Machine-learning estimates, not calculations

## 4H-SiC (space group P63mc), Ba dopant on a C site next to a Sc dopant on a Si site (Ba_C–Sc_Si)
ML-predicted HSE06 results
binding energy (positive if they attract) (Ba_C(+2) + Sc_Si(-1) → Ba_C–Sc_Si(+1)): 1.89 eV